Estimated by a model fitted to DFT

| Crystal | Case | Functional | Remark | Result |
|---|---|---|---|---|
| 4H-SiC | extra Cr atom between lattice sites with the Cr interstitial as its nearest neighbour | surrogate HSE06 | shallow levels aren't counted | transition level above valence band (+1/0) 2.29 eV |
| crystalline InGaZnO4, with Ga and Zn ordered in rows | Sc on In's site next to W on In's site | estimated HSE06 | - | binding energy evaluated at mid-gap 0.17 eV |